Surrogate-model predictions for possibly hypothetical materials (not simulated directly).

According to ML-DFT-r2SCAN, Zn$_{2}$PtSc$_{3}$ in #164 has a resistivity at 300 K of 45 μΩ cm. According to ML-DFT-r2SCAN, Bi$_{2}$Pt$_{2}$Sc in #164 has a resistivity at 300 K of 31 μΩ cm. At the ML-DFT-PBEsol level, Ru$_{3}$W in #187 shows a resistivity at 300 K of 15 μΩ cm. According to ML-PBEsol with spin–orbit coupling, tetratin triphosphide in #166 has a resistivity at 300 K of 19 μΩ cm.